Values estimated by a neural network:

ML-r2SCAN with spin–orbit coupling predicts that Sc2GeTaN5 (Cmc21) has a r2SCAN gap with the coupling of 0.62 eV.

ML-r2SCAN with spin–orbit coupling gives Sr6As2Te3 (Imm2) a r2SCAN gap with the coupling of 1.48 eV.

ML-r2SCAN with spin–orbit coupling gives NpPO4F2 (Pmmn, No. 59) a r2SCAN gap with the coupling of 1.11 eV.

ML-r2SCAN with spin–orbit coupling predicts that C13H8Br2O (Ccc2, No. 37) has a r2SCAN gap with the coupling of 2.98 eV.

ML-r2SCAN with spin–orbit coupling predicts that Nd3O4F (R-3m, No. 166) (remark: 4f levels left out) has a r2SCAN gap with the coupling of 4.52 eV.

ML-r2SCAN with spin–orbit coupling predicts that Sn3PBrO5F8 (P-1, No. 2) has a r2SCAN gap with the coupling of 2.68 eV.

ML-r2SCAN with spin–orbit coupling predicts that AuNa2SbS3 (P21/c, No. 14) has a r2SCAN gap with the coupling of 1.87 eV.

ML-r2SCAN with spin–orbit coupling gives Ru2OsK6Cs6O12 (P-1, No. 2) a r2SCAN gap with the coupling of 0.53 eV.

ML-r2SCAN with spin–orbit coupling gives AgAsTeO6 (P312, No. 149) a r2SCAN gap with the coupling of 0.83 eV.

ML-r2SCAN with spin–orbit coupling predicts that Sn2CaO5 (Pbam, No. 55) has a r2SCAN gap with the coupling of 2.87 eV.

ML-r2SCAN with spin–orbit coupling predicts that MoH14C14N3ClO8 (P21/c) has a r2SCAN gap with the coupling of 2.43 eV.

ML-r2SCAN with spin–orbit coupling predicts that C11H9F3O (P-1, No. 2) has a r2SCAN gap with the coupling of 3.33 eV.

ML-r2SCAN with spin–orbit coupling gives AlBi2YO6 (R3, No. 146) a r2SCAN gap with the coupling of 3.02 eV.

ML-r2SCAN with spin–orbit coupling gives Sr3SnTe4 (P4/mmm) a r2SCAN gap with the coupling of 0.86 eV.

ML-r2SCAN with spin–orbit coupling predicts that Pm2H2CBr7Cl (Pna21, No. 33) (remark: 4f levels left out) has a r2SCAN gap with the coupling of 3.62 eV.

ML-r2SCAN with spin–orbit coupling gives Cd4FrP3 (P4/mmm, No. 123) a r2SCAN gap with the coupling of 0.74 eV.

ML-r2SCAN with spin–orbit coupling predicts that HfNa2CaF8 (P-4, No. 81) has a r2SCAN gap with the coupling of 7.69 eV.

ML-r2SCAN with spin–orbit coupling gives Cr3K2PoC2O16 (P-1, No. 2) a r2SCAN gap with the coupling of 2.39 eV.

ML-r2SCAN with spin–orbit coupling predicts that HgAg3K3F8 (C2/c, No. 15) has a r2SCAN gap with the coupling of 1.62 eV.

ML-r2SCAN with spin–orbit coupling gives C8H2Cu2O6 (Cc, No. 9) a r2SCAN gap with the coupling of 1.50 eV.

ML-r2SCAN with spin–orbit coupling gives CdK6O4 (P63mc, No. 186) a r2SCAN gap with the coupling of 2.08 eV.

ML-r2SCAN with spin–orbit coupling predicts that Cs2N2Te (C2/c, No. 15) has a r2SCAN gap with the coupling of 1.86 eV.

ML-r2SCAN with spin–orbit coupling predicts that Ag3Y3TiTe8 (R-3m) has a r2SCAN gap with the coupling of 0.14 eV.

ML-r2SCAN with spin–orbit coupling gives PdNa2S2 (Cmc21, No. 36) a r2SCAN gap with the coupling of 1.21 eV.